Estimated by a model fitted to DFT

Q: What does ML-estimated DFT-HSE06 give for a Ti_Hf-Nᵢ pair in hafnon (HfO₄Si)?
A: The pairing energy (EF = Ev + Eg/2, > 0 is attractive) is 0.82 eV.

Task: estimate the ML-estimated DFT-HSE06 result for a Si_Al-Mnᵢ pair in alpha-Al₂O₃ (space group #167).
Answer: pairing energy ((Si_Al–Mnᵢ)• from Si_Al• + Mnᵢ×, > 0 is attractive) 0.41 eV

Task: estimate the surrogate DFT-HSE06 result for an In_Si-Crᵢ pair in 4H-CSi (space group #186).
Answer: pairing energy ((In_Si–Crᵢ)• from In_Si′ + Crᵢ••, > 0 is attractive) 1.38 eV

Q: What does ML-DFT-HSE06 give for a Sn_Ga-Gaᵢ pair in beta-Ga₂O₃ (space group #12)?
A: The pairing energy (n-type limit, EF = Ec, > 0 is attractive) is -0.23 eV.

Task: estimate the ML-predicted DFT-HSE06 result for a Ge_Al-La_Al pair in AlN.
Answer: pairing energy ((Ge_Al–La_Al)′ from Ge_Al′ + La_Al×, > 0 is attractive) 0.45 eV

Q: What does surrogate DFT-HSE06 give for an Y_Zr-Zr_O pair in HfO₄Zr (space group #7) (ordered alloy phase)?
A: The pairing energy ((Y_Zr–Zr_O)′′′ from Y_Zr′ + Zr_O′′, > 0 is attractive) is -0.13 eV.

Q: What does ML-DFT-HSE06 give for Se on O's site next to interstitial F in HfO2 (space group Pca21)?
A: The pairing energy ((Se_O–Fᵢ)• from Se_O•• + Fᵢ′, > 0 is attractive) is 1.44 eV.

Task: estimate the estimated DFT-HSE06 result for Ca on Ga's site next to interstitial Cu in wurtzite GaN (space group P63mc).
Answer: pairing energy (p-type limit, EF = Ev, > 0 is attractive) 0.91 eV